Estimated by a model fitted to DFT

With estimated r²SCAN+rVV10, we obtain for Pnma Ni₃B(010)/Pnnm FeAs₂(001) (remark: this method failed a lab check: work of separation) a W_sep of 3.64 J/m².